Machine-learning estimates, not calculations

alpha-Al2O3 (space group R-3c), sodium–titanium complex (Na_Al–Ti_Al)
functional: estimated HSE06
remark: shallow levels aren't counted
ε(+2/+1) − E_v: 0.22 eV

diamond-cubic Si, zirconium interstitial migration, +1 charge state
functional: estimated r²SCAN
migration barrier: 2.41 eV

SiC (space group P63mc), Mo migration by the interstitial mechanism, 4H, charge +3
functional: ML-HSE06
migration barrier: 3.02 eV

rock-salt TiN, nitrogen-vacancy-assisted migration of nitrogen-site cadmium
functional: ML-estimated r²SCAN
migration barrier: 3.32 eV

2H-WSe2 (space group P63/mmc), scandium–tungsten complex (Sc_W–W_i)
functional: estimated HSE06
association energy for (Sc_W–W_i)^{+1} from Sc_W^{-1} + W_i^{+2} (isolated defects minus complex): 1.67 eV

2H-MoS2 (space group P63/mmc), Ta on Mo's site next to interstitial Cl
functional: ML-HSE06
association energy for (Ta_Mo–Cl_i)^{-1} from Ta_Mo^{-1} + Cl_i^{0} (isolated defects minus complex): 0.35 eV

InGaZnO4 (space group P2/m), lutetium–chromium complex (Lu_In–Cr_i), ordered alloy phase
functional: ML-HSE06
association energy for Fermi level at the valence band maximum (isolated defects minus complex): 0.07 eV

periclase (MgO), bromine–phosphorus complex (Br_O–P_O)
functional: ML-predicted HSE06
association energy for (Br_O–P_O)^{+2} from Br_O^{+1} + P_O^{+1} (isolated defects minus complex): 0.31 eV

hexagonal La2O3, vanadium interstitial migration, +1 charge state
functional: surrogate r²SCAN
migration barrier: 1.21 eV

cubic BAs (space group F-43m), Al on B's site next to N on As's site
functional: ML-predicted HSE06
association energy for Fermi level at the conduction band minimum (isolated defects minus complex): 1.1 eV

wurtzite AlN (space group P63mc), Si on N's site next to interstitial N
functional: ML-HSE06
remark: shallow levels aren't counted
ε(-1/-2) − E_v: 3.77 eV

fluorite-type CaF2, lanthanum interstitial migration, +3 charge state
functional: surrogate r²SCAN
migration barrier: 2.86 eV

bixbyite Y2O3, yttrium-vacancy-assisted migration of yttrium-site copper, -4 charge state
functional: ML-predicted HSE06
migration barrier: 2.32 eV

diamond-cubic Ge, silver–oxygen complex (Ag_Ge–O_i)
functional: ML-HSE06
remark: shallow levels aren't counted
acceptor ionization energy (0/-1): 0.2 eV

wurtzite GaN, cadmium–cobalt complex (Cd_Ga–Co_i)
functional: surrogate HSE06
association energy for Fermi level in the middle of the gap (isolated defects minus complex): 1.06 eV

ZnTe (space group F-43m), Sc migration by the vacancy mechanism, zinc-blende, on Zn's site, paired with a vacancy of Zn, charge -1
functional: estimated r²SCAN
migration barrier: 1.33 eV

bixbyite In2O3, indium-vacancy-assisted migration of indium-site antimony, -1 charge state
functional: ML-estimated r²SCAN
migration barrier: 2.91 eV

tetragonal GeO2, phosphorus–antimony complex (P_O–Sb_Ge)
functional: ML-estimated HSE06
association energy for (P_O–Sb_Ge)^{+1} from P_O^{0} + Sb_Ge^{+1} (isolated defects minus complex): 0.17 eV

rutile SnO2, tin-vacancy-assisted migration of tin-site rhenium, -1 charge state
functional: estimated HSE06
migration barrier: 3.87 eV

HfO2 (space group Pca21), W on Hf's site next to interstitial O
functional: ML-HSE06
remark: shallow levels aren't counted
E_c − ε(-1/-2): 2.1 eV

rhombohedral LaAlO3, hafnium interstitial migration, +2 charge state
functional: surrogate r²SCAN
migration barrier: 1.75 eV

2H-WS2 (space group P63/mmc), niobium–tantalum complex (Nb_W–Ta_W)
functional: surrogate HSE06
association energy for (Nb_W–Ta_W)^{-2} from Nb_W^{-1} + Ta_W^{-1} (isolated defects minus complex): -0.67 eV

zinc-blende SiGe (space group F-43m), Ag on Si's site next to N on Ge's site, an ordered alloy
functional: ML-estimated HSE06
association energy for neutral pair from neutral constituents (isolated defects minus complex): 1.67 eV

c-BN, arsenic–niobium complex (As_B–Nb_B)
functional: ML-HSE06
association energy for (As_B–Nb_B)^{+4} from As_B^{+2} + Nb_B^{+2} (isolated defects minus complex): -2.3 eV

cubic ZnS, K on Zn's site next to K on Zn's site
functional: ML-estimated HSE06
remark: shallow levels aren't counted
ε(0/-2) − E_v: 0.76 eV

m-ZrO2, chlorine–manganese complex (Cl_O–Mn_i)
functional: ML-HSE06
association energy for (Cl_O–Mn_i)^{-2} from Cl_O^{-1} + Mn_i^{-1} (isolated defects minus complex): 0.41 eV

β-Ga2O3 (space group C2/m), Te on O's site next to interstitial H
functional: ML-HSE06
remark: shallow levels aren't counted
ε(+5/+3) − E_v: 0.63 eV

tetragonal SrTiO3 (space group I4/mcm), Sc on Ti's site next to Si on Sr's site
functional: ML-HSE06
remark: shallow levels aren't counted
ε(+1/-1) − E_v: 3.07 eV

sinoite (Si2N2O), lanthanum–magnesium complex (La_Si–Mg_Si)
functional: surrogate HSE06
remark: shallow levels aren't counted
acceptor ionization energy (0/-1): 1.74 eV

cubic diamond (C), magnesium–fluorine complex (Mg_C–F_i)
functional: surrogate HSE06
remark: shallow levels aren't counted
E_c − ε(0/-1): 3.45 eV

beta-Si3N4, boron–calcium complex (B_Si–Ca_Si)
functional: surrogate HSE06
association energy for neutral pair from neutral constituents (isolated defects minus complex): 1.5 eV

HfZrO4 (space group Pc), Be on Hf's site next to a vacancy of Zr, an ordered alloy
functional: surrogate HSE06
association energy for neutral pair from neutral constituents (isolated defects minus complex): 1.71 eV